# Learned estimates of DFT results

Q: What does ML-DFT-r2SCAN give for a-Fe₆₉Mo₂₅La₆ (at.%) (remark: a learned potential made the glass)?
A: The energy of formation is 0.27 eV per atom.

Task: estimate the ML-DFT-HSE06 result for Ba2YSbO6 (Fm-3m).
Answer: electronic part of the relative permittivity (ε_el) 3.80

Q: What does ML-PBEsol+SOC give for Ba3TaNb2Pt3 (P213)?
A: The room-temperature resistivity is 130 uOhm cm.

Task: estimate the ML-DFT-r2SCAN result for C₁₂H₁₀CuIN₄ (P-1).
Answer: average lattice thermal conductivity κ_L at room temperature without isotope scattering (Boltzmann transport equation, r2SCAN) 1.25 W/m·K

Q: What does ML-r²SCAN+U give for Fe₃Li₂NaK₆O₉ (Pm)?
A: The electron effective mass is 1.05 m_0.

Task: estimate the ML-r²SCAN+U result for AlFeY₂O₆(10-14) (R-3) (from the bulk band edges).
Answer: IP 6.64 eV

Task: estimate the ML-r²SCAN+rVV10 result for Pna21 ZnGeN2(010) on P63/mmc TlInS2(10-10) (remark: this method failed a lab check).
Answer: W_sep 0.70 J m⁻²

Q: What does ML-DFT-r2SCAN give for Pd₈SbSr₂(100) (C2/m)?
A: The S adsorption energy (r2SCAN) is -2.07 eV.

Task: estimate the ML-r²SCAN+rVV10 result for MoSnSe₅ (Pca2₁).
Answer: effective mass (holes) 1.73 m_0

Q: What does ML-DFT-r2SCAN give for AlCuCaSi₂ (I-4m2)?
A: The formation energy from the elements is -0.36 eV per atom.

Q: What does ML-HSE06+SOC give for the In₀.₁₂₅Al₀.₅₆₂₅Ga₀.₃₁₂₅P–GaAs heterointerface on GaAs(001) (remark: this method failed a lab check)?
A: The conduction band step from the first layer to the second layer is 0.06 eV.

Q: What does ML-r²SCAN+rVV10 give for the neutral oxygen vacancy in TiPbCaMgO₆ (F-43m) (oxygen chemical potential at its upper limit)?
A: The formation energy E_f is 2.24 eV.

Task: estimate the ML-BEEF-vdW, on RPBE's structures result for In₄MgY₅(101) (P4/mmm).
Answer: adsorption energy ΔE_ads of CO calculated with the BEEF-vdW functional -1.80 eV

Task: estimate the ML-r²SCAN+rVV10 result for TlSr₃O(100) (Pm-3m).
Answer: electron work function 2.65 eV

Task: estimate the ML-HSE06 on a learned potential's paths result for vacancy-mediated strontium self-diffusion in Sr₆ScPB₆O₁₈ (R-3) (ion charge: 2, path: the easiest).
Answer: barrier height for migration 1.61 eV

Task: estimate the ML-DFT-r2SCAN result for LuZrGe(103) (I4/mmm).
Answer: electron work function 3.63 eV

Q: What does ML-DFT-r2SCAN give for LaBO3 (P21/m)?
A: The average lattice thermal conductivity κ_L at room temperature without isotope scattering (Boltzmann transport equation, r2SCAN) is 2.26 W/m·K.

Q: What does ML-DFT-r2SCAN give for non-crystalline (Al₂O₃)₀.₈₁₈(MgO)₀.₁₈₂ (remark: a learned potential made the glass)?
A: The ΔE_f is -3.09 eV per atom.

Task: estimate the ML-DFT-r2SCAN result for Ni₉TiSb₂ (P4/mmm).
Answer: bare plasma frequency ω_pl 2.52 eV

Q: What does ML-DFT-HSE06 give for Zn₂CuF₈ (C2/m)?
A: The estimated electronic band gap is 0.08 eV.

Q: What does ML-r²SCAN with HSE06 band edges give for a chlorine atom occupying an oxygen lattice site in calcium indate (Fd-3m) (remark: further charges may be stable)?
A: The (+1/0) charge transition level above the VBM is 3.53 eV.

Q: What does ML-r²SCAN+rVV10 with HSE06 band edges give for orthorhombic Sr₂SnS₄(010)/zinc-blende ZnTe(110)?
A: The valence band step from the substrate to the film is -1.27 eV.

Q: What does ML-DFT-r2SCAN give for a-Al₂O₃ with a PtSb metal gate (remark: a learned potential made the glass)?
A: The unrelaxed W_ad is 0.17 J m⁻².

Task: estimate the ML-r²SCAN+rVV10 result for non-crystalline (Ta₂O₅)₀.₄₂₅(GeO₂)₀.₃₇₃(WO₃)₀.₁₃₄(B₂O₃)₀.₀₆₇ (remark: a learned potential made the glass).
Answer: E 71 GPa